Q: What does ML-r2SCAN give for Sr2C4O4N4 (No. 2) (evaluated at temperature T = 300 K)?
A: The isotopically pure lattice thermal conductivity is 1.54 W/(m K).

Task: estimate the ML-r2SCAN result for the neutral oxygen vacancy (V_O) in Be2Sr2N2OF2 (No. 139) (O-rich regime).
Answer: defect formation energy 6.31 eV

Task: estimate the ML-r2SCAN with HSE06 band edges result for gallium-site hafnium (Hf_Ga) in gallium phosphide (GaP) (No. 216) (remark: further charges may be stable).
Answer: transition level above valence band (+1/0) 1.81 eV

Task: estimate the ML-HSE06 result for RuLaCa2Ba2O7 (No. 156).
Answer: predicted band gap 1.84 eV

Q: What does ML-r2SCAN give for InCuTa6 (No. 200)?
A: The predicted band gap is 0.00 eV.

Q: What does ML-r2SCAN+rVV10 with HSE06 band edges give for an Au(100) contact to 1L MoSSe (S side down) (remark: this method failed a lab check)?
A: The electron barrier is 0.51 eV.

Task: estimate the ML-r2SCAN result for USnSrO6 (No. 149).
Answer: mean lattice thermal conductivity with one isotope of each element at 300 K by the Boltzmann equation in r2SCAN 4.8 W/(m K)

Task: estimate the ML-HSE06 result for GaLuNa2F8 (No. 2).
Answer: electronic permittivity 2.04

Q: What does ML-r2SCAN+rVV10 with HSE06 band edges give for R-3m Sb2Te3(0001) on Pmc21 ScAlN2(010) [wurtzite (10-10)]?
A: The valence offset (film less substrate) is 0.80 eV.

Q: What does ML-HSE06 give for CdMoP2O8 (No. 12)?
A: The energy of formation is -2.09 eV per atom.

Q: What does ML-r2SCAN give for silicon lanthanum hafnium oxide glass (Si0.76La0.13Hf0.11O1.935) (remark: a learned potential made the glass)?
A: The static dielectric constant is 6.84.

Task: estimate the ML-r2SCAN result for amorphous Y44Al30Si26 oxide (remark: a learned potential made the glass).
Answer: predicted gap with tail states 4.48 eV

Q: What does ML-r2SCAN+rVV10 give for fluorite-type HgF2(111)/tetragonal MnO2(110) (remark: this method failed a lab check)?
A: The work of separation is 1.57 J/m².

Q: What does ML-r2SCAN give for Au3CuPt2Ca3 (No. 189)?
A: The energy of formation is -0.74 eV per atom.

Task: estimate the ML-r2SCAN+rVV10 result for amorphous As7Te65S28 (remark: a learned potential made the glass).
Answer: formation energy 0.10 eV/atom

Q: What does ML-r2SCAN+rVV10 give for ScPSe4 (C2/m) (remark: without LO-TO splitting)?
A: The top optical phonon is 469 cm⁻¹.

Q: What does ML-PBEsol give for the (110) Mo3Co surface (No. 223)?
A: The work function is 4.41 eV.

Q: What does ML-r2SCAN+rVV10 give for H8C8IClO6 (No. 14)?
A: The hole mass is 5.5 m_e.

Task: estimate the ML-r2SCAN result for Mn5Hf3As6 (No. 115).
Answer: plasma frequency 2.11 eV

Q: What does an ML model of the study of a defect (r2SCAN+rVV10, against HSE06's band edges) give for lithium at an interstitial site (Li_i) in sulfur (S) (No. 152) (remark: further charges may be stable)?
A: The defect's formation energy in mid-gap, under the growth that favours it is 1.15 eV.

Task: estimate the ML-r2SCAN result for V3P2Ru (No. 62).
Answer: energy of formation -0.79 eV per atom

Task: estimate the ML model of a dielectric-dependent hybrid + SOC result for the β-AlGaO3/β-Al0.25In0.5Ga1.25O3 heterojunction grown on β-Al0.25In0.25Ga1.5O3(010) (remark: this method failed a lab check).
Answer: electron barrier from the first layer into the second -1.30 eV

Q: What does ML-r2SCAN+rVV10 with HSE06 band edges give for the sulfur self-interstitial (S_i) in indium sulfide (In2S3) (No. 164) (remark: further charges may be stable)?
A: The transition level above valence band (+1/0) is 0.86 eV.

Task: estimate the ML-r2SCAN+U result for a neutral O vacancy in NiTh(CoO3)2 (R-3) (O-rich).
Answer: defect formation energy 4.26 eV